La4In2Se9 (space group P-3c1)
functional: ML-r2SCAN+rVV10
mean lattice thermal conductivity with one isotope of each element at 300 K by the Boltzmann equation in r2SCAN: 0.75 W/(m K)

Ca2GeO6Sn (space group P-1)
functional: ML-DFT (r2SCAN)
mean lattice thermal conductivity with one isotope of each element at 300 K by the Boltzmann equation in r2SCAN: 5.5 W/(m K)

InO6Sr2Ta (space group Fm-3m), at 300 kelvin
functional: ML-DFT (r2SCAN)
isotopically pure lattice thermal conductivity: 3.5 W/(m K)

BiO22RuSr4V6 (space group P1), at 300 kelvin
functional: ML-DFT (r2SCAN)
isotopically pure lattice thermal conductivity: 1.58 W/(m K)

O6RbSe2Y (space group Pnma)
functional: ML-DFT (r2SCAN)
mean lattice thermal conductivity with one isotope of each element at 300 K by the Boltzmann equation in r2SCAN: 1.01 W/(m K)

Ge3STe5 (space group P2_1/c), temperature: 300
functional: ML-DFT (r2SCAN)
mean lattice thermal conductivity with one isotope of each element at 300 K by the Boltzmann equation in r2SCAN: 0.58 W/(m K)

Fe4NbNi8O24Sb3 (space group P-3m1)
functional: ML-r2SCAN+rVV10
mean lattice thermal conductivity with one isotope of each element at 300 K by the Boltzmann equation in r2SCAN: 10.1 W/(m K)

GeLa3NaSe7 (space group P6_3), at 300 kelvin
functional: ML-DFT (r2SCAN)
isotopically pure lattice thermal conductivity: 1.47 W/(m K)

K6SiSn2Zn3 (space group Cmcm), at 300 kelvin
functional: ML-DFT (r2SCAN)
isotopically pure lattice thermal conductivity: 0.66 W/(m K)

CsSiTe2 (space group I-42m), temperature: 300
functional: ML-DFT (r2SCAN)
mean lattice thermal conductivity with one isotope of each element at 300 K by the Boltzmann equation in r2SCAN: 0.33 W/(m K)

BaFe2K4O7Pb (space group P-1), at 300 kelvin
functional: ML-DFT (r2SCAN)
isotopically pure lattice thermal conductivity: 0.99 W/(m K)

CMgS2Tm2 (space group P-3m1), at 300 kelvin
functional: ML-DFT (r2SCAN)
isotopically pure lattice thermal conductivity: 7.3 W/(m K)

CuRaSe3Y (space group Cmcm), at 300 kelvin
functional: ML-r2SCAN+rVV10
isotopically pure lattice thermal conductivity: 2.10 W/(m K)

BiNSr3 (space group P6_3/mmc), at 300 kelvin
functional: ML-r2SCAN+rVV10
isotopically pure lattice thermal conductivity: 2.54 W/(m K)

Sr2ZnAsN (space group P21/m), at 300 K
functional: ML-DFT (r2SCAN)
isotopically pure lattice thermal conductivity: 3.7 W/(m K)

Ga8Ge4O3Se (space group C2/m), temperature: 300
functional: ML-DFT (r2SCAN)
mean lattice thermal conductivity with one isotope of each element at 300 K by the Boltzmann equation in r2SCAN: 5.6 W/(m K)